Machine-learning estimates, not calculations

CuInS2(110) on ThNiSn(110)
functional: estimated r2SCAN+rVV10
work of separation: 1.75 J/m2

P63/mmc Zr(0001) on Pm-3m CsPbBr3(110)
functional: estimated r2SCAN+rVV10
remark: this method failed a lab check: work of separation
work of separation: 1.44 J/m2

YRh2(100) on MnAs(10-10)
functional: estimated r2SCAN+rVV10
work of separation: 2.67 J/m2

Fe(111) on β-W(111)
functional: estimated r2SCAN+rVV10
work of separation: 6.39 J/m2

MnAs(10-10) on PbF2(111)
functional: estimated r2SCAN+rVV10
remark: this method failed a lab check: work of separation
work of separation: 0.63 J/m2

PrPt2(111) on BaNiO3(10-10)
functional: estimated r2SCAN+rVV10
remark: this method failed a lab check: work of separation
work of separation: 3.4 J/m2

Pm-3m TiRe(100) on P63/mmc Ru(0001)
functional: estimated r2SCAN+rVV10
work of separation: 5.58 J/m2

SrO(100) on KMgF3(100)
functional: estimated r2SCAN+rVV10
work of separation: 0.6 J/m2

Fm-3m HgPo(110) on I4/mmm Ba2ZrO4(001)
functional: estimated r2SCAN+rVV10
remark: this method failed a lab check: work of separation
work of separation: 0.61 J/m2

F-43m GaAs(100) on Pnma SrSnO3(101)
functional: estimated r2SCAN+rVV10
work of separation: 1.47 J/m2

NbIr(110) on LaZn5(10-10)
functional: estimated r2SCAN+rVV10
work of separation: 3.49 J/m2

TiB(001) on NaI(100)
functional: estimated r2SCAN+rVV10
remark: this method failed a lab check: work of separation
work of separation: 0.82 J/m2

TbHg(110) on MoSi2(101)
functional: estimated r2SCAN+rVV10
work of separation: 2.84 J/m2

MoP(10-10) on MgO2H2(0001)
functional: estimated r2SCAN+rVV10
remark: this method failed a lab check: work of separation
work of separation: 0.43 J/m2

ScRh3(111) on CoSn2(100)
functional: estimated r2SCAN+rVV10
work of separation: 2.66 J/m2

Cu(001) in contact with YF3(001)
functional: estimated r2SCAN+rVV10
remark: this method failed a lab check: a work of adhesion's change between two substrates
work of separation: 0.67 J/m2